Estimates for ideal, clean interfaces

surrogate r2SCAN+rVV10 predicts that a film of Ru(10-11) on GaPO4(0001) (remark: this method failed a lab check: work of separation) has a work per unit area to separate the interface into two free surfaces of 2.19 J/m².